Neural-network predictions for materials that may not exist:

At the ML-r2SCAN+D4 level, rhombohedral V₂S₃O₁₄ (No. 166) shows an estimated least direct gap of 1.15 eV.